Learned estimates of DFT results for known or invented materials (not calculations):

ML-r2SCAN+rVV10 with HSE06 band edges gives the H interstitial in ordered Zn0.25Mg0.75S [No. 215] (remark: further charges may be stable) a (0/+1) thermodynamic transition level below the conduction band edge of 1.6 eV.
ML-DD-RSH-CAM predicts that S vacancy in Ba2As2S6 [P21/c] (remark: further charges may be stable) has a (0/+1) thermodynamic transition level below the conduction band edge of 3.1 eV.
ML-HSE06 predicts that Si on B's site in Mg2(BO3)F [Pnma] (remark: further charges may be stable) has a (0/+1) thermodynamic transition level below the conduction band edge of 3.1 eV.
ML-r2SCAN+rVV10 with HSE06 band edges gives a Cl atom occupying an O lattice site in C10H12La2O16 [No. 14] (remark: further charges may be stable) a (0/+1) thermodynamic transition level below the conduction band edge of 2.7 eV.
ML-DD-RSH-CAM gives an In atom occupying a Cd lattice site in Cu2CdGeSe2S2 [No. 5] (remark: further charges may be stable) a (0/+1) thermodynamic transition level below the conduction band edge of 0.1 eV.
ML-DD-RSH-CAM gives a Ge atom occupying an Al lattice site in CdAlAsSe [No. 160] (remark: further charges may be stable) a (0/+1) thermodynamic transition level below the conduction band edge of 0.3 eV.
ML-HSE06 predicts that the Cu interstitial in Au2(Se2O5)(SeO3)2 [No. 15] (remark: further charges may be stable) has a (0/+1) thermodynamic transition level below the conduction band edge of 0.8 eV.
ML-r2SCAN with HSE06 band edges predicts that a Fe atom occupying a Ti lattice site in MgTiO3 [No. 161] (remark: further charges may be stable) has a (0/+1) thermodynamic transition level below the conduction band edge of 3.7 eV.